{"compound": "rhombohedral RbIn3Cr2O8(OH)6", "space_group": "R-3m, rhombohedral", "method": "ML-HSE06", "estimated band gap [eV]": 4.1}
{"compound": "monoclinic Yb2ThOsO6", "space_group": "C2/m, monoclinic", "method": "ML-HSE06", "estimated band gap [eV]": 0.4}
{"compound": "triclinic ScPd4Au5", "space_group": "P-1, triclinic", "method": "ML-HSE06", "estimated band gap [eV]": 0.0}
{"compound": "Na2ZrO3", "space_group": "Fddd", "method": "ML-PBE0", "estimated band gap [eV]": 6.8}
{"compound": "triclinic LiRhS2", "space_group": "P1, triclinic", "method": "ML-HSE06", "estimated band gap [eV]": 1.7}
{"compound": "cubic Al4CrPSe8", "space_group": "F-43c, cubic", "method": "ML-HSE06", "estimated band gap [eV]": 0.2}
{"compound": "monoclinic NaBiSi2O6", "space_group": "C2/c, monoclinic", "method": "ML-HSE06", "estimated band gap [eV]": 5.1}
{"compound": "orthorhombic Sr3Y9H6O8F18", "space_group": "Pmmm, orthorhombic", "method": "ML-HSE06", "estimated band gap [eV]": 1.0}
{"compound": "Cd3Al2Ti3O12", "space_group": "Ia-3d", "method": "ML-HSE06", "estimated band gap [eV]": 4.8}
{"compound": "tetragonal CrRh2O6", "space_group": "P4_2/mnm, tetragonal", "method": "ML-HSE06", "estimated band gap [eV]": 0.0}
{"compound": "Sr19Co2S6N10", "space_group": "C2/m", "method": "ML-HSE06", "estimated band gap [eV]": 1.8}
{"compound": "rhombohedral Cu3Cr3Te8", "space_group": "R-3m, rhombohedral", "method": "ML-HSE06", "estimated band gap [eV]": 0.0}
{"compound": "triclinic FeV(AsO4)2(OH)2", "space_group": "P-1, triclinic", "method": "ML-HSE06", "estimated band gap [eV]": 3.4}
{"compound": "hexagonal MnFeH2", "space_group": "P-6m2, hexagonal", "method": "ML-HSE06", "estimated band gap [eV]": 0.0}
{"compound": "monoclinic Zr4SiSnC2", "space_group": "C2, monoclinic", "method": "ML-HSE06", "estimated band gap [eV]": 0.0}
{"compound": "triclinic Bi2YRuO6", "space_group": "P-1, triclinic", "method": "ML-HSE06", "estimated band gap [eV]": 1.8}